Calculated results with some random noise added

## HfO2 (Pca21), C on O's site next to Si on Hf's site
approximate HSE06 results
transition level above valence band (+1/-2): 3.85 eV

## low quartz (silica), complex of a Mg atom occupying a Si lattice site and a missing O atom
approximate HSE06 results
transition level above valence band (+1/0): 1.43 eV

## beta-Ga2O3 (C2/m), Fe on Ga's site next to interstitial H
approximate HSE06 results
transition level above valence band (+1/0): 3.22 eV

## 4H-silicon carbide, complex of a B atom occupying a C lattice site and an O atom occupying a C lattice site
approximate HSE06 results
transition level above valence band (+1/0): 2.58 eV